Estimated by a model fitted to DFT

LuPd(111)/Sb2Te2Se(0001) was studied in ML-estimated r2SCAN+rVV10 (remark: this method failed a lab check: work of separation), where its work of separation W_sep equals 2.2 J/m^2.
Within ML-estimated r2SCAN+rVV10, RuTe2(100)/YNiSb(100) is found to have a work of separation W_sep of 1.6 J/m^2.
Within ML-estimated r2SCAN+rVV10, Yb(110)/Sr2GeSe4(010) (remark: this method failed a lab check: work of separation) is found to have a work of separation W_sep of 2.1 J/m^2.
Ta(100)/KI(110) was studied in ML-estimated r2SCAN+rVV10 (remark: this method failed a lab check: work of separation), where its work of separation W_sep equals 0.5 J/m^2.
FePt(001)/cubic LaAlO3(110) was studied in ML-estimated r2SCAN+rVV10 (remark: this method failed a lab check: work of separation), where its work of separation W_sep equals 1.8 J/m^2.
Within ML-estimated r2SCAN+rVV10, NdCd(111)/Ta2N(11-2-1) is found to have a work of separation W_sep of 2.8 J/m^2.
NbRh3(111)/Dy(10-10) was studied in ML-estimated r2SCAN+rVV10, where its work of separation W_sep equals 3.6 J/m^2.
Within ML-estimated r2SCAN+rVV10, CuS(0001)/AuZn(111) is found to have a work of separation W_sep of 1.5 J/m^2.
Within ML-estimated r2SCAN+rVV10, Ba3Nb2O8(0001)/CaNb2O6(100) is found to have a work of separation W_sep of 1.5 J/m^2.
Within ML-estimated r2SCAN+rVV10, Fm-3m TaN(100) on P4/nmm LaOBr(001) (remark: this method failed a lab check: work of separation) is found to have a work of separation W_sep of 0.5 J/m^2.
NbB(001)/FeAl6(100) was studied in ML-estimated r2SCAN+rVV10, where its work of separation W_sep equals 3.8 J/m^2.
Rh(110)/LaSe(100) was studied in ML-estimated r2SCAN+rVV10, where its work of separation W_sep equals 2.9 J/m^2.